Learned estimates of DFT results for possibly hypothetical materials (not first-principles results):

Calculations on the (010) surface of AgCdInSe3 (Cm) (from the bulk band edges) with ML-hybrid DFT (HSE06) yield an E_vac − E_VBM of 5.74 eV. Calculations on amorphous Sb79Ti21 oxide with ML-DFT (r2SCAN) (remark: a learned potential made the glass) yield a predicted gap with tail states of 2.55 eV. With ML-r2SCAN+rVV10, we obtain for C2/m Al2O3(100) on Fd-3m SrPd2(110) (remark: this method failed a lab check) an ideal work of separation (W_sep) of 1.03 J m⁻². Calculations on Dy2VSbO8 (P-1) with ML-DFT (r2SCAN) yield an electronic contribution to the dielectric constant of 4.25. With ML-DFT (r2SCAN), we obtain for tetragonal KN4Te2Ti5 (P4/mmm) a predicted bandgap energy of 0.00 eV. With ML-r2SCAN with hybrid band edges, we obtain for amorphous Ti1O1.22N0.52 on 4H-SiC (remark: a learned potential made the glass; this method failed a lab check) a conduction-band offset ΔEc (Ti1O1.22N0.52 relative to 4H-SiC) of -0.85 eV. With ML-RPBE, we obtain for the (0 1 0) facet of orthorhombic Cu2KS4Ta (Ama2) an adsorption energy of atomic hydrogen at the GGA-RPBE level of 1.26 eV. With ML-r2SCAN+rVV10 with HSE06 band edges, we obtain for P63mc BeO(11-20) contacted by Fm-3m Ca(110) (remark: this method failed a lab check) an electron Schottky barrier of 3.73 eV.